Output of a DFT surrogate for real and hypothetical materials (not simulated directly):

Task: estimate the ML-r2SCAN with HSE06 band edges result for substitutional lanthanum on the gallium site in monoclinic calcium gallate (remark: further charges may be stable).
Answer: (-/0) charge transition level above the VBM 5.23 eV

Task: estimate the ML-HSE result for a germanium vacancy in CZGSe [No. 31] (remark: further charges may be stable).
Answer: (-/0) charge transition level above the VBM 0.54 eV